Predictions of a model fitted to DFT for materials that may not exist (not calculations):

## Nb5Co8Sb2Pt8F (I-4m2)
ML-DFT-r2SCAN results
predicted band gap: 0.00 eV

## YTiSe (P4/nmm)
ML-DFT-r2SCAN results
predicted band gap: 0.00 eV